Estimated by a model fitted to DFT

the Fe(110)/Ba3SnO(110) interface was studied in ML-r2SCAN+rVV10, where its work of separation W_sep equals 1.11 J/m².
the Lu(0001)/BaZnO2(10-10) interface was studied in ML-r2SCAN+rVV10 (remark: this method failed a lab check: work of separation), where its work of separation W_sep equals 3.51 J/m².
Within ML-r2SCAN+rVV10, the Ni3Sn4(20-1)/CoGa(110) interface is found to have a work of separation W_sep of 2.54 J/m².
Within ML-r2SCAN+rVV10, the TmIn3(100)/YF3(010) interface (remark: this method failed a lab check: work of separation) is found to have a work of separation W_sep of 0.62 J/m².
Within ML-r2SCAN+rVV10, Immm K2PtS2(001) on P63/mmc CaIn2P2(0001) is found to have a work of separation W_sep of 0.46 J/m².
the ScS(100)/ZrRh3(100) interface was studied in ML-r2SCAN+rVV10, where its work of separation W_sep equals 2.86 J/m².
the Ge(100)/Ca2AsI(10-14) interface was studied in ML-r2SCAN+rVV10, where its work of separation W_sep equals 0.96 J/m².
Within ML-r2SCAN+rVV10, Ce(111)/lithiophosphate-structured Li3PO4(010) (remark: this method failed a lab check: a work of adhesion's change between two substrates) is found to have a work of separation W_sep of 0.82 J/m².